Machine-learning estimates, not calculations

| crystal | method | remark | work of separation W_sep [J/m²] |
|---|---|---|---|
| TaN(101̄0) (P6̄m2) on a cubic LiBr(100) substrate | surrogate r2SCAN+rVV10 | this method failed a lab check: work of separation | 0.23 |